Predictions of a model fitted to DFT (not simulated directly).

According to ML-DFT (r2SCAN), orthorhombic Ga₂GeCl₈ (Imm2, #44) has an electronic contribution to the dielectric constant from r2SCAN of 3.0.